These calculated values have been blurred a little, so none is exact.

The E_m (3D) obtained with approximate r2SCAN meta-GGA for N migration by the interstitial mechanism in CaF2 (Fm-3m, fluorite-type, charge -1, unpaired electrons: 2) is 0.85 eV.
The predicted migration barrier along [0 0 1] for interstitial B diffusion in β-trisilicon tetranitride (q=+1), using approximate HSE06 hybrid DFT, is 1.22 eV.
This section concerns interstitial K diffusion in rock-salt magnesium monoxide (q=+1) (remark: The lowest form's or the saddle's largest moves, in the smaller cell and then in HSE06, add up to over 0.8 Å, so HSE06's value is less sure), whose E_m (3D) in approximate HSE06 hybrid DFT is about 1.17 eV.
Turning to In migration by the interstitial mechanism in Sc2O3 (Ia-3, bixbyite, charge +1), the approximate r2SCAN meta-GGA E_m (3D) amounts to about 1.31 eV.
For the E_m (3D) for Co migration by the interstitial mechanism in GaP (F-43m, zinc-blende, charge 0, unpaired electrons: 1) (remark: The search reached its limit of time before it had tried every likely hop, so a lower path is likelier than usual), the approximate r2SCAN meta-GGA value is about 0.63 eV.
Turning to interstitial Ni diffusion in orthorhombic disilicon dinitride oxide (q=0), the approximate r2SCAN meta-GGA migration barrier along [0 0 1] amounts to about 0.4 eV.
Within the approximate HSE06 hybrid DFT approximation, the E_m (3D) for interstitial Be diffusion in tetragonal strontium titanium trioxide (q=+2) takes the value about 1.5 eV.
Question: For interstitial Fe diffusion in rutile tin(IV) oxide (q=+2, unpaired electrons: 4) (remark: In r2SCAN, at the highest saddle, a mostly filled level lies 0.29 eV above the host's conduction edge, so with that method's gap the defect may not hold this charge there), what is the migration barrier along [0 0 1] in approximate HSE06 hybrid DFT? Answer: 0.22 eV.
Q: What is the approximate r2SCAN meta-GGA E_m (3D) for Cl migration by the vacancy mechanism in Sc2O3 (Ia-3, bixbyite, on O's site, paired with a vacancy of O, charge +3)? A: 2.30 eV.
According to approximate r2SCAN meta-GGA, the ΔE_m for migration in the (0 0 1) plane for interstitial B diffusion in wurtzite zinc monoxide (q=+3) equals 1.42 eV.
As for interstitial Mo diffusion in zircon-type ZrSiO4 (q=+2, unpaired electrons: 2), the migration barrier along [0 0 1] with approximate HSE06 hybrid DFT comes out at about 0.8 eV.
Approximate r2SCAN meta-GGA puts the E_m (3D) for interstitial Sb diffusion in rutile germanium(IV) oxide (q=+3) at 2.86 eV.
The approximate HSE06 hybrid DFT result for the migration barrier along [0 0 1] of F migration by the interstitial mechanism in Si2N2O (Cmc21, orthorhombic, charge -1) is 1.10 eV.
